Estimates for ideal, clean interfaces

I4/mmm Hf₃Te₂(001) on a Pnma CaTiO₃(001) substrate | ML-r2SCAN+rVV10 (remark: this method failed a lab check: work of separation) | work of separation W_sep: 0.37 J m-2
I4̄ Ti₃Ge(110) on a Pm3̄m YbIn(100) substrate | ML-r2SCAN+rVV10 | work of separation W_sep: 2.37 J m-2
Fm-3m ThO2(111) on P3121 Se(10-10) | ML-r2SCAN+rVV10 | work of separation W_sep: 0.38 J m-2
P3̄m1 La₂O₂S(0001) on a Pnma PbBr₂(100) substrate | ML-r2SCAN+rVV10 | work of separation W_sep: 0.31 J m-2
I4/mcm Mo₅Ge₃(100) on a Fm3̄m Al(111) substrate | ML-r2SCAN+rVV10 | work of separation W_sep: 2.29 J m-2
Pm3̄n Nb₃Au(111) on a P6̄2m Pd₂Si(0001) substrate | ML-r2SCAN+rVV10 | work of separation W_sep: 3.76 J m-2
P6₃/mmc Ru(0001) on an Im3̄m Mo(111) substrate | ML-r2SCAN+rVV10 | work of separation W_sep: 4.97 J m-2
Im3̄m Nb(111) on a P6/mmm TaB₂(0001) substrate | ML-r2SCAN+rVV10 | work of separation W_sep: 5.62 J m-2
P4₂/mnm TiO₂(110) on a P4₂/mnm MgH₂(100) substrate | ML-r2SCAN+rVV10 | work of separation W_sep: 1.01 J m-2
F4̄3m CdS(110) on a P4₃2₁2 Cu₂S(101) substrate | ML-r2SCAN+rVV10 | work of separation W_sep: 0.58 J m-2
Ag(001) on KTaO3(110) (cubic perovskite structure) | ML-r2SCAN+rVV10 (remark: this method failed a lab check: a work of adhesion's change between two substrates) | work of separation W_sep: 0.7 J m-2
Fd3̄m YPt₂(111) on a Pm3̄m TbMg(100) substrate | ML-r2SCAN+rVV10 | work of separation W_sep: 3.45 J m-2